# Learned estimates of DFT results

Calculations on cubic MgTaCoZn [F-43m] with ML-DFT-HSE06 yield a predicted least direct gap of 1.16 eV. With ML-r2SCANh, we obtain for La2O3 [R-3c] a predicted least direct gap of 5.19 eV.